Output of a DFT surrogate (not first-principles results).

With ML-r2SCAN+rVV10 with HSE06 band edges, we obtain for Pm-3m PrCd(100) on I-42m Cu2ZnGeS4(001) (remark: this method failed a lab check; 4f levels left out) a Schottky barrier to the conduction band of 0.89 eV.
Calculations on the (01-12) face of Ac$_{2}$Rh$_{3}$Zn (R-3m) with ML-r2SCAN yield a surface energy per unit area of 1.13 J m⁻².